We used a machine-learned model to estimate what the named method would give for every value below; these are not calculations or measurements. Some random noise has been added.

Density functional theory with estimated r2SCAN puts the best-site segregation energy (interface minus semiconductor interior) for the Pt (fcc)/Ge(110) interface with one O atom in an interstitial position (remark: an idealized interface) at -0.9 eV.
For a substitutional P atom sitting between the amorphous Al2Si2O7 film and the Ge(001) surface (remark: an idealized interface; a learned potential made the glass), the segregation energy (energy change on moving the dopant from inside the semiconductor to its most stable interface site) at the estimated r2SCAN level of theory is about -1.1 eV.
For a substitutional Ge atom at the interface of ErSb on Si(110) (remark: an idealized interface), the estimated r2SCAN best-site segregation energy is about -0.16 eV.
The estimated r2SCAN functional places the energy of segregation (dopant at the optimal interface site minus dopant in the semiconductor) for one Cl atom in an interstitial position at the interface that Si(001) forms with Mo (remark: an idealized interface) at -2.84 eV.
What does estimated r2SCAN give for the interfacial dopant segregation energy of an extra Cr atom between lattice sites located at the Si(001)/V2C boundary (remark: an idealized interface)? -2.4 eV.
Modelling one Cr atom in an interstitial position at the plane of contact between amorphous Ba0.8La0.2O1.1 and Si(001) (remark: an idealized interface; a learned potential made the glass) with estimated r2SCAN, one finds that the segregation energy (minimum dopant energy over interface sites minus its energy within the semiconductor) is -0.68 eV.
As for a single Ni interstitial at the interface between amorphous TiO2 and Ge(001) (remark: an idealized interface; a learned potential made the glass), the interface segregation energy (lowest-energy interface site minus semiconductor bulk site) with estimated r2SCAN comes out at -0.23 eV.
Within the estimated r2SCAN approximation, the best-site segregation energy (interface minus semiconductor interior) for the Ru interstitial located at the Si(001)/Nb2Se boundary (remark: an idealized interface) takes the value about -0.6 eV.
